ML-r2SCAN+rVV10 predicts that triclinic Cs8Na8Pb15MoCl48 [P1, No. 1] has an energy of formation of -1.69 eV/atom.
ML-r2SCAN predicts that CuInO2 [P63/mmc] has a static permittivity of 8.4.
ML-r2SCAN+rVV10 gives K2CaSiO4 [Pca21] a shear modulus of 23.7 GPa.
ML-r2SCAN with HSE06 band edges gives Pb vacancy in Rb2PbTe2 [Ibam] (in the growth that favours it most) (remark: further charges may be stable) a formation energy with Fermi level in mid gap of 0.80 eV.